ML estimates for possibly hypothetical materials (not first-principles results).

Cs4Ca6Nb2Cu2Te13 in Fddd; ML-r2SCAN+rVV10; formation energy from the elements: -1.2 eV/atom
NaCa2As5N10 in C2/c; ML-r2SCAN; isotopically pure average lattice thermal conductivity at room temperature (r2SCAN, BTE): 2.6 W m-1 K-1
SrK2P4O12 in P4/nbm; ML-r2SCAN; εs: 6.3
largely disordered La3Mo/HfO2, interfacial oxygen 2 nm⁻²; ML-r2SCAN (remark: a learned potential made the glass; this method failed a lab check); effective work function (EWF): 3.3 eV